Machine-learning estimates, not calculations

| formula | symmetry | system | theory | result |
|---|---|---|---|---|
| 3C-SiC | - | interstitial N in the -1 charge state | ML-predicted r2SCAN | kinetic barrier to long-range diffusion 2.2 eV |
| ZrO2 | P42/nmc | S migration by the vacancy mechanism, tetragonal, on O's site, paired with a vacancy of O, charge +2 | ML-estimated r2SCAN | long-range migration barrier 1.55 eV |